Estimates, from a fitted model

# ML-estimated energy of formation [eV per atom]; ML-estimated Debye temperature [K]; ML-estimated bulk modulus B [GPa]; ML-estimated tensile modulus [GPa]
Mg₆Ga₆Au -0.25 291 61 74
Sc₅Ge₃ -0.96 427 90 164
boron monoxide -2.08 617 43 100
Dy4Se3S4 -2.10 242 66 79
Er2Se3O12 -1.80 309 57 71
Te₀.₉Se₀.₁O₂ -1.08 243 51 54
NaH₉Co₃SeO₁₁ -1.16 412 45 58
EuNi -0.21 184 43 50.0
Al4Co2Si3Ge4O22 -2.63 618 130 169
orthorhombic KBrO₂F₂ [Pca2₁] -1.14 210 16 22.2
Na₂CoF₅ -2.60 365 40 55
MgPt₂ -0.60 268 170 173
tetragonal AsNO [I4̄2d] -0.46 348 41 68
Ni₁.₉Co₀.₁FeAl -0.35 409 160 157
CaPb -0.61 164 35 41.2
AgHoF4 -3.27 280 90 73